Crystal & Symmetry & Case & Theory & Isotropic surface stress f (tensile positive) [N/m] \\
\hline
(101̄0)-oriented hexagonal Ir1 Mn3 surface & P6₃/mmc & - & ML-r2SCAN & 1.1 \\
(100)-oriented tetragonal Ge1 In2 Pt2 Si2 Sn2 Zn1 surface & P4/nmm & - & ML-r2SCAN & 0.8 \\
(102)-oriented tetragonal In2 Mg1 Sb4 Sn1 surface & I4̄2m & - & ML-r2SCAN+rVV10 & 0.5 \\
(101)-oriented tetragonal B2 C1 Ir2 Nd1 surface & I4/mmm & - & ML-r2SCAN & 1.7 \\
(011̄8)-oriented rhombohedral Al2 Ba1 Cu3 Sr1 surface & R3m & - & ML-r2SCAN & 0.3 \\
SrBi2Al4O10 & P-1 & (100) surface & ML-r2SCAN & -0.1 \\
(101̄)-oriented monoclinic Co3 S6 Sc1 surface & P2₁/m & - & ML-r2SCAN+rVV10 & 0.8 \\
(110)-oriented tetragonal Pd2 Sr1 surface & I4/mmm & - & ML-r2SCAN & 1.1 \\
(112̄0)-oriented rhombohedral Bi1 Pt1 Ti1 surface & R3̄m & - & ML-r2SCAN & 1.3 \\
Na2SnS3 & C2/c & (010) surface & ML-r2SCAN & 0.4 \\
(100)-oriented orthorhombic Ca2 In1 Te5 Y1 surface & Cmc2₁ & - & ML-r2SCAN+rVV10 & 0.2 \\
(210)-oriented orthorhombic As1 Bi1 S1 surface & Pnma & - & ML-r2SCAN+rVV10 & 0.3 \\